Surrogate-model predictions

P63/mmc Zr(10-10) on I4/mcm CoSn2(101) | estimated r2SCAN+rVV10 | work of separation W_sep: 2.92 J m-2